# Neural-network predictions

Formula  Symmetry  Theory  Result
BiFO6P2  No. 2  ML-r²SCAN+rVV10  hole mass 2.87 m_e
F8Mg4S2Zn  No. 41  ML-r²SCAN  hole mass 2.65 m_e
K2Ga4O7  P-31m  ML-r²SCAN  hole mass 2.66 m_e
AgAs20Be4Ga16Li3  No. 8  ML-r²SCAN  hole mass 0.43 m_e
Ba2AgBi  Fm-3m  ML-HSE06 with spin–orbit coupling  hole mass 0.154 m_e
HgS8Te4Y6Zn2  No. 121  ML-r²SCAN+rVV10  hole mass 0.73 m_e
LiCs3Co2Cl8  P-3m1  ML-r²SCAN+U+rVV10  hole mass 14.2 m_e
DyGa3GeMgP6  No. 146  ML-r²SCAN  hole mass 0.61 m_e
FrK2O8P2Sc  No. 164  ML-r²SCAN  hole mass 4.0 m_e
BiLuS3  No. 62  ML-r²SCAN+rVV10, without spin-orbit coupling, averaged at 300 K, over all directions  mean hole mass 1.16 mₑ
Zr3Ni4Bi4  P-43m  ML-r²SCAN  hole mass 0.76 m_e
Li2S2SiTe2Zn  No. 5  ML-r²SCAN  hole mass 0.77 m_e
KMnO5P  No. 33  ML-r²SCAN+U  hole mass 5.4 m_e
Ba3Al2P4  Pnma  ML-r²SCAN+rVV10  hole mass 1.28 m_e
Cd2O5Sc2Sr3Te2  No. 2  ML-r²SCAN  hole mass 0.84 m_e
SrV2Se4  Pm  ML-r²SCAN+rVV10  hole mass 2.10 m_e